Machine-learning estimates (not calculations)

At the ML-LDA level, Nb₃Ti₄ in C2/m shows an E_f of 0.0 eV/atom. According to ML-r2SCAN, the (113) surface of Pd8In2Ba in P4/mmm has an electron work function of 3.8 eV. According to ML-r²SCAN+rVV10, ML SnO/Nb(110) has an unrelaxed work of separation W_sep of 1.6 J m⁻². At the ML-r²SCAN with HSE06 band edges level, the point defect Vac_Sr in SrSi₂O₅ in C2/c (in the growth environment that most promotes this defect) (remark: further charges may be stable) shows a formation energy with the Fermi level at midgap of 1.0 eV. At the ML-r2SCAN level, Y₃ZrTa₈Ti₄N₁₆ in P4̄m2 shows a shear elastic modulus of 177 GPa. At the ML-r2SCAN level, MnGaRh₃Au₃ in Cm shows a predicted bandgap energy of 0.0 eV. According to ML-PBEsol, FeNi₄Pt₇ in P1̄ has a room-temperature resistivity of 12 μΩ cm. According to ML-r²SCAN+rVV10 with HSE06 band edges, Fm-3m PbS(100) on Fm-3m Rb2TeCl6(100) has a hole barrier from PbS into Rb₂TeCl₆ of 1.9 eV. According to ML-r²SCAN+rVV10, GaB5AsH5Br3 in P1 has a hole effective mass of 3 m₀. At the ML-r2SCAN level, the BaLaGaO₄(101) surface in P2₁2₁2₁ shows an ionisation energy of 4.9 eV. According to ML-r2SCAN, Y₄Al₆CoAg₆ in F4̄3m has a B0 of 88 GPa. At the ML-HSE06 level, chalcopyrite silver gallium telluride shows an electronic dielectric constant of 9.